Estimated by a model fitted to DFT

Crystal & Space group & Case & Theory & Result \\
\hline
cubic Y2O3 & Ia-3 & Si on the O site next to substitutional Zn on the Y sublattice & ML-predicted HSE06 & neutral binding energy 4.06 eV \\
wurtzite AlN & - & single C interstitial adjacent to Ti substituting for Al & ML-predicted HSE06 & binding energy of the neutral pair 1.65 eV \\